About these data: all values are estimated by a machine-learned model of the named method and are neither calculated nor measured. Some random noise has been added.

For the segregation energy per dopant atom for Mg on a host lattice site placed at the Ti5Ge3-on-Ge(001) interface (remark: an idealized interface), the ML-predicted DFT (r2SCAN) value is -1.52 eV.
Here the E_b (positive = bound) for neutral pair from neutral constituents for a Li interstitial complexed with Sn substituting for Zr (Li_i–Sn_Zr) in zircon (ZrSiO4) is given by ML-predicted hybrid DFT (HSE06) as 1.07 eV.
Using ML-predicted DFT (r2SCAN), we find that the interfacial work of separation for an interface holding H at 8.3 atoms per nm² between Ba(110) and MgSiN2(100) (remark: not checked against measurements) is 1.24 J/m2.
ML-predicted r2SCAN+rVV10 | Al3Sc(111) on NbB(010) with 4.8 atoms/nm² of B between them (remark: this method has passed no lab check, and failed one on pairs that react) | work of separation | about 3.7 J/m2
Our ML-predicted hybrid DFT (HSE06) estimate of the pair binding energy (energy released on pairing) for neutral defects for the Ga–Y complex (Ga_Si–Y_Ge) in zinc-blende SiGe (atomically ordered alloy) is 0.4 eV.
The table lists the ML-predicted hybrid DFT (HSE06) E_b (energy released on pairing) for neutral pair from neutral constituents for a substitutional Mg impurity paired with a N interstitial in diamond cubic silicon (Fd-3m) as 1.67 eV.
The table lists the ML-predicted DFT (r2SCAN) solute segregation energy (energy with the dopant at its preferred interface site less that with it in the semiconductor) for a substitutional Ga atom at the interface of Ti2AlN on Si(001) (remark: an idealized interface) as about -0.8 eV.
With exchange and correlation described by ML-predicted r2SCAN+rVV10, the relaxed work of separation (cost per unit area of detaching the film, with the impurity on the more favourable face) for a film of Ag(001) on CdF2(111) with a sheet density of 7.0e14 C atoms per cm² at the interface (remark: this method failed a lab check: a work of adhesion's change between two substrates) is 0.8 J/m2.
Going by ML-predicted DFT (r2SCAN), the work of separation after relaxation for a layer of Ag(001) on a substrate of corundum-type Al2O3(0001) with H at a coverage of 0.58 ML sandwiched between them (remark: not checked against measurements) should be about 0.4 J/m2.
In the ML-predicted hybrid DFT (HSE06) description of a defect pair of a ruthenium substitutional on titanium and a chlorine substitutional on oxygen in tetragonal SrTiO3 (I4/mcm), the association energy for neutral pair from neutral constituents (positive means attraction) is about 3.26 eV.
Result for Y on Zn's site next to interstitial F in zinc-blende ZnS (F-43m), ML-predicted hybrid DFT (HSE06) level, complex binding energy (neutral pair from neutral constituents, > 0 is attractive): 4.08 eV.
Modelling the bromine–copper complex (Br_Si–Cu_Si) in elemental silicon (Si) with ML-predicted hybrid DFT (HSE06), one finds that the pairing energy (neutral defects, isolated defects minus complex) is 2.6 eV.
For the interstitial detachment energy (cost of moving the added interstitial far from the cluster, all species neutral) of a dopant-vacancy complex of composition Sn3V in diamond-cubic Ge (Fd-3m) after capturing Fe at an interstitial site, ML-predicted hybrid DFT (HSE06) yields 2.2 eV.
Our ML-predicted hybrid DFT (HSE06) estimate of the pairing energy for neutral defects (> 0 is attractive) for As_O-Cl_i in rutile (TiO2) is about 2.4 eV.
The short answer is that the ML-predicted hybrid DFT (HSE06) binding energy (positive if they attract) (between neutral defects) for the vacancy-La pair (V$_\text{Ga}$–La$_\text{Ga}$) in InGaZnO$_4$ (P2/m, chemically ordered alloy) is 0.7 eV.
For the binding energy (positive if they attract) (between neutral defects) of Sb on Ge's site next to interstitial C in zinc-blende SiGe (F-43m, an ordered alloy), ML-predicted hybrid DFT (HSE06) yields 1.0 eV.
